These calculated values have been blurred a little, so none is exact

{"compound": "monoclinic HfO2", "system": "Ti at a site normally held by Hf and a single Al atom replacing Hf on neighbouring sites", "method": "approximate HSE06", "Fermi-level-dependent binding energy at the conduction band's bottom [eV]": -0.29}